BeMnAlBO6 [P2_1/c]; ML-r²SCAN; electronic permittivity by r2SCAN 5.00
Sr2BeO3 [Pnma]; ML-r²SCAN; electronic permittivity 3.37
ZrFeO3 [I2_12_12_1]; ML-r²SCAN; electronic permittivity by r2SCAN 5.32
NiMoPI3O [C2/c]; ML-r2SCAN+U+rVV10 and HSE06; electronic permittivity 6.93